Estimates for ideal, clean interfaces

ML-predicted r2SCAN+rVV10 gives the TbTe(100)/IrO₂(101) interface a work of separation of 2.59 J/m².
ML-predicted r2SCAN+rVV10 predicts that Fm-3m Ir(100) on P6/mmm AlB2(10-11) has a work of separation of 5.14 J/m².
ML-predicted r2SCAN+rVV10 predicts that P-421m AgYTe2(001) on R-3m Ge4As2Te7(0001) has a work of separation of 0.29 J/m².
ML-predicted r2SCAN+rVV10 predicts that the Ni₂Ge(001)/RuGe(100) interface (remark: this method failed a lab check: work of separation) has a work of separation of 3.35 J/m².